Calculated results with some random noise added

[approximate HSE06] wurtzite GaN [P63mc], C on N's site next to Mg on Ga's site: binding energy (positive if they attract) (between neutral defects) = 1.16 eV
[approximate HSE06] ordered Hf0.5Zr0.5O2 [#7], (Sc_Hf–F_O) defect complex, an ordered alloy: binding energy (positive if they attract) (F_O(+1) + Sc_Hf(0) → F_O–Sc_Hf(+1)) = 0.19 eV
[approximate HSE06] zircon-type ZrSiO4, (N_O–La_Zr) defect complex: binding energy (positive if they attract) (La_Zr(-1) + N_O(-1) → La_Zr–N_O(-2)) = -0.53 eV
[approximate r2SCAN] wurtzite ZnO [#186], migration of the Ca interstitial, +2 charge state (remark: In r2SCAN a form with the displaced host atom further from the guest, or the host further rearranged, lies up to 0.3 eV below the lowest compact form): migration barrier (within the (0 0 1) plane) = 0.34 eV
[approximate HSE06] monoclinic HfO2 [P21/c], C on O's site next to Ti on Hf's site: binding energy (positive if they attract) (C_O(+4) + Ti_Hf(0) → C_O–Ti_Hf(+4)) = 0.95 eV
[approximate HSE06] zinc-blende AlAs [#216], v_Al (remark: v_Al can rearrange into a lower defect): transition level above valence band (0/-1) = 0.23 eV
[approximate r2SCAN] HfSiO4 [I41/amd], S migration by the interstitial mechanism, zircon-type, charge -2 (remark: In r2SCAN a form with the displaced host atom further from the guest, or the host further rearranged, lies up to 0.7 eV below the lowest compact form): migration barrier (along [0 0 1]) = 0.63 eV
[approximate HSE06] cubic Y2O3 [Ia-3], Al on Y's site next to F on O's site: transition level below conduction band (0/-1) = 0.58 eV
[approximate HSE06] rhombohedral AlLaO3, (v_O–v_Al) defect complex: binding energy (positive if they attract) (v_Al(-3) + v_O(+2) → v_Al–v_O(-1)) = 2.43 eV
[approximate HSE06] α-Al2O3, (v_Al–Si_Al) defect complex (remark: Si_Al–v_Al can rearrange into a lower defect; v_Al can rearrange into a lower defect): binding energy (positive if they attract) (Fermi level at mid-gap) = 1.79 eV
[approximate HSE06] BN [#216], (C_N–C_N) defect complex: transition level above valence band (+1/0) = -0.3 eV
[approximate HSE06] ZnGaInO4 [#10], (v_Zn–Hf_In) defect complex, an ordered alloy (remark: the host may rearrange around Hf_In–v_Zn(+1)): transition level above valence band (+1/-1) = 0.96 eV
[approximate HSE06] zinc-blende GaP [#216], (Te_P–S_P) defect complex (remark: the host may rearrange around S_P–Te_P(0)): transition level above valence band (+2/0) = 1.43 eV
[approximate r2SCAN] zinc-blende ZnTe [#216], migration of the Al interstitial, +3 charge state (remark: In r2SCAN a form with the displaced host atom further from the guest, or the host further rearranged, lies up to 0.5 eV below the lowest compact form): migration barrier (in all three dimensions) = 0.83 eV
[approximate HSE06] CuAu-type In0.5Ga0.5As, (v_As–Sn_In) defect complex, an ordered alloy: transition level below conduction band (+2/0) = -0.28 eV
[approximate HSE06] 4H-SiC, (S_C–S_C) defect complex: binding energy (positive if they attract) (S_C(0) + S_C(0) → S_C–S_C(0)) = -0.35 eV
[approximate HSE06] 2H-MoS2 [P63/mmc], Cl on S's site next to N on S's site: binding energy (positive if they attract) (Fermi level at mid-gap) = 0.67 eV
[approximate HSE06] Si-I, (Si_i–In_Si) defect complex: binding energy (positive if they attract) (between neutral defects) = 1.23 eV
[approximate HSE06] α-quartz SiO2 [#154], (N_O–N_O) defect complex (remark: the host may rearrange around N_O–N_O(+3); N_O–N_O(+3) may not be converged): binding energy (positive if they attract) (N_O(+1) + N_O(+1) + h⁺ → N_O–N_O(+3)) = 2.19 eV
[approximate HSE06] β-Ga2O3 [#12], (H_i–v_Ga) defect complex (remark: v_Ga–H_i can rearrange into a lower defect; the host may rearrange around v_Ga(-2); v_Ga can rearrange into a lower defect): binding energy (positive if they attract) (v_Ga(-2) + H_i(+1) → v_Ga–H_i(-1)) = 2.54 eV
[approximate HSE06] cubic In2O3, (H_i–H_i) defect complex: binding energy (positive if they attract) (H_i(+1) + H_i(+1) → H_i–H_i(+2)) = -0.3 eV
[approximate HSE06] cubic Sc2O3, (v_Sc–v_O) defect complex: binding energy (positive if they attract) (v_O(0) + v_Sc(-3) → v_O–v_Sc(-3)) = -0.04 eV
[approximate HSE06] 2H-WSe2, (P_Se–O_Se) defect complex: binding energy (positive if they attract) (between neutral defects) = -0.22 eV
[approximate HSE06] wurtzite AlN, (H_i–v_Al) defect complex (remark: v_Al can rearrange into a lower defect): binding energy (positive if they attract) (v_Al(0) + H_i(+1) → v_Al–H_i(+1)) = 2.63 eV
[approximate HSE06] monoclinic ZrO2, (Sr_Zr–Ca_Zr) defect complex: binding energy (positive if they attract) (Fermi level at mid-gap) = -1.05 eV
[approximate r2SCAN] zinc-blende ZnS [#216], Ca–vacancy pair moving on the Zn sublattice, -2 charge state (remark: The r2SCAN search in 216 sites also met a path whose top is at only about 1.3 eV): migration barrier (in all three dimensions) = 1.73 eV
[approximate r2SCAN] β-Si3N4 [#176], migration of the Li interstitial, +1 charge state: migration barrier (along [0 0 1]) = 0.04 eV
[approximate HSE06] rutile GeO2, (N_O–As_Ge) defect complex (remark: As_Ge–N_O(+4) has rearranged away from the named sites; As_Ge–N_O(+4) may not be converged): transition level above valence band (+4/+1) = -0.09 eV
[approximate HSE06] Si2N2O [#36], (v_O–B_Si) defect complex: transition level above valence band (0/-1) = 3.99 eV
[approximate HSE06] diamond (C), (B_C–Al_C) defect complex: binding energy (positive if they attract) (between neutral defects) = 2.45 eV
[approximate HSE06] zinc-blende GaAs [#216], (Te_As–Cu_Ga) defect complex: binding energy (positive if they attract) (Cu_Ga(-1) + Te_As(+1) → Cu_Ga–Te_As(0)) = 0.42 eV
[approximate HSE06] diamond-cubic Ge [#227], (C_Ge–Bi_Ge) defect complex: binding energy (positive if they attract) (Fermi level at mid-gap) = -0.54 eV